Machine-learning estimates, not calculations

Crystal	Case	Method	Binding energy (positive if they attract) (P_Hf(-1) + Be_i(+2) → P_Hf–Be_i(+1)) [eV]
monoclinic HfO2	P_Hf-Be_i	estimated HSE06	2.12